Estimated by a model fitted to DFT

Within surrogate r2SCAN+rVV10, tetragonal Co₂B(211) with a bcc V(110) overlayer is found to have a work of separation of 5.91 J/m².

hexagonal Re(0001) with a tetragonal Zr₂Si(101) overlayer was studied in surrogate r2SCAN+rVV10, where its work of separation equals 4.01 J/m².